Learned estimates of DFT results for possibly hypothetical materials (not first-principles results):

Co1 Ge53 in F-43m by ML-HSE06 hybrid DFT → predicted band gap 0.17 eV